Neural-network predictions for materials that may not exist (not simulated directly).

Calculations on In0.25Ga0.75As/MgS0.5625Te0.4375 on GaAs(001) with ML-HSE06 with spin–orbit coupling (remark: this method failed a lab check) yield a conduction band step from In₀.₂₅Ga₀.₇₅As to MgS₀.₅₆₂₅Te₀.₄₃₇₅ of 0.74 eV.
Calculations on Li on Mg's site in Ni2MgO3 [I-4] with an ML model of the study of a defect (r²SCAN, against HSE06's band edges) (remark: further charges may be stable) yield a ΔEf of the defect at midgap under optimal growth conditions for its formation of -0.39 eV.
With ML-r²SCAN with HSE06 band edges, we obtain for N-terminated diamond(111) covered by Pd₂Si (remark: this method failed a lab check) an Ec − EF at the interface of 0.79 eV.
Calculations on CrBaP₂O₇ [P-1, #2] with ML-r²SCAN+U yield a predicted Eg of 2.87 eV.
Calculations on OI2 [Pnnm] with ML-r²SCAN yield a modulus of rigidity (G) of 7.3 GPa.
With ML-r²SCAN, we obtain for amorphous Mo51Ga44Ti5 oxide (remark: a learned potential made the glass) a zero-frequency dielectric constant of 10.5.
With ML-HSE06 with spin–orbit coupling, we obtain for the ZnO–AlGaN (Al fraction 0.125) heterointerface (substrate: GaN(0001)) (remark: this method failed a lab check) a conduction band step from ZnO to Al₀.₁₂₅Ga₀.₈₇₅N of 0.51 eV.
Calculations on Cs₄TeS [P4/mmm, #123] with ML-r²SCAN+rVV10 and HSE06 yield a high-frequency relative permittivity of 3.35.
With ML-r²SCAN on a learned potential's paths, we obtain for Snᵢ diffusion in SnVTiC [P-3m1, #164] (path: the easiest) a diffusion energy barrier of 0.19 eV.
With ML-PBEsol, we obtain for CaV4O10 [Pmm2] a modulus of rigidity (G) of 32.6 GPa.
With ML-r²SCAN+rVV10, we obtain for Li(110) [Im-3m]/W(110) [Im-3m], coincidence cell 4 (remark: this method failed a lab check) a work of interfacial separation of 2.36 J/m2.
With ML-r²SCAN, we obtain for Zr2NbCo2 [Immm] a heat of formation of -0.13 eV per atom.
With an ML model of a dielectric-dependent hybrid with spin–orbit coupling, we obtain for the BaHf₀.₇₅Ti₀.₂₅O₃–KTaO₃ heterointerface (substrate: Ba₀.₅Pb₀.₅Hf₀.₂₅Sn₀.₇₅O₃(001)) (remark: this method failed a lab check) a conduction band step from BaHf₀.₇₅Ti₀.₂₅O₃ to KTaO₃ of -0.67 eV.
Calculations on a V₃Li₂O₃F₆(110) slab [C2, #5] with ML-r²SCAN+U+rVV10 yield a surface energy σ of 0.83 J/m2.
With ML-r²SCAN, we obtain for Ta₂Pd₆Mg [P4₂/mnm, #136] a predicted Eg of 0.00 eV.
Calculations on Sc₉B₆N₄H₄ [R3m, #160] with ML-r²SCAN yield a predicted Eg of 0.00 eV.
Calculations on W₂₃AuN₄₈ [P1, #1] with ML-PBEsol yield an intrinsic resistivity at 300 K of 101 uOhm cm.
Calculations on the AlAsSb (Sb fraction 0.5)–InAlAs (In fraction 0.875) heterointerface (substrate: GaSb(110)) with ML-HSE06 with spin–orbit coupling (remark: this method failed a lab check) yield a valence band step from In₀.₈₇₅Al₀.₁₂₅As to AlAs₀.₅Sb₀.₅ of 0.07 eV.
Calculations on the β-(In₀.₁₂₅Ga₀.₈₇₅)₂O₃–β-AlIn₀.₅Ga₀.₅O₃ heterointerface (substrate: β-Al₁.₅In₀.₅O₃(010)) with an ML model of a dielectric-dependent hybrid with spin–orbit coupling (remark: this method failed a lab check) yield a valence band step from β-AlIn₀.₅Ga₀.₅O₃ to β-In₀.₂₅Ga₁.₇₅O₃ of 0.02 eV.
With ML-r²SCAN, we obtain for Fe2Pd5 [C2/m] an ωp of 4.82 eV.
With ML-r²SCAN+rVV10, we obtain for Sc₂GdN₃ [P-3m1, #164] a heat of formation of -2.06 eV per atom.
With ML-r²SCAN with HSE06 band edges, we obtain for a missing sodium atom (VNa) in Ti₆Na₂O₁₃ [C2/m, #12] (growth conditions most conducive to defect formation) (remark: further charges may be stable) a defect formation energy at mid-gap of 0.74 eV.
Calculations on Ce(001) on Sr-terminated SrHfO₃(010) with ML-r²SCAN+rVV10 (remark: this method failed a lab check) yield a work of separation (WoS) of 1.23 J/m2.
With ML-r²SCAN+U, we obtain for BaNdCuO₅B [P4bm, #100] (remark: 4f levels left out) a predicted Eg of 1.27 eV.